Approximate values from a learned model for materials that may not exist.

amorphous Si0.72Al0.2Hf0.08O1.9; an ML model of a learned potential; density ρ: 2.62 g/cm^3
amorphous Ge33Si24Pt27Se16; an ML model of a learned potential; density ρ: 4.84 g/cm^3
amorphous Ga0.06Ge0.16Se0.49S0.29; an ML model of a learned potential; density ρ: 3.50 g/cm^3
amorphous Ga0.46La0.36Si0.18O1.59; an ML model of a learned potential; density ρ: 4.78 g/cm^3
amorphous Si74La26 oxynitride with 35% N; an ML model of a learned potential; density ρ: 3.82 g/cm^3
amorphous Sr0.42Si0.33Al0.25O1.455; an ML model of a learned potential; density ρ: 3.45 g/cm^3
amorphous SiMgOxNy (Si:Mg = 94:6, O:N = 85:15); an ML model of a learned potential; density ρ: 2.39 g/cm^3
amorphous Si0.23Te0.77; an ML model of a learned potential; density ρ: 4.69 g/cm^3
amorphous Ge0.22Sb0.07Te0.57Se0.14; an ML model of a learned potential; density ρ: 5.23 g/cm^3
amorphous Ti0.58Si0.28Zn0.14O1.86; an ML model of a learned potential; density ρ: 3.63 g/cm^3
amorphous Ga0.5Sb0.18Se0.32; an ML model of a learned potential; density ρ: 4.98 g/cm^3
amorphous Si0.41Ta0.26Al0.17Sc0.16O1.965; an ML model of a learned potential; density ρ: 3.97 g/cm^3